Surrogate-model predictions for real and hypothetical materials

The (110) surface of Ag6TlGe8Br24 (#5) was studied in ML-r2SCAN, where its specific surface energy equals 0.08 J/m^2.